FeTa(P2O7)2 in P1
functional: ML-hybrid DFT (HSE06)
index of refraction: 1.7

VZnSi2Ni2O9 in P21/c
functional: ML-r2SCAN, of the electrons alone, at long wavelengths
index of refraction: 2.0

Ba₂Na₂AsP in Cc
functional: ML-hybrid DFT (HSE06)
index of refraction: 2.7

K3Tb3BiRhO9 in C2/c
functional: ML-PBE0, of the electrons alone, at long wavelengths
index of refraction: 2.0

RbReO₄ in Pnma
functional: ML-hybrid DFT (HSE06)
index of refraction: 1.58

CoSiF₆ in R3̄
functional: ML-hybrid DFT (HSE06)
index of refraction: 1.45

Pb2Bi2Se5 in P-3m1
functional: ML-DFT (r2SCAN)
index of refraction: 4.1

CdAl2Se4 in I-4
functional: ML-DFT (r2SCAN)
index of refraction: 2.4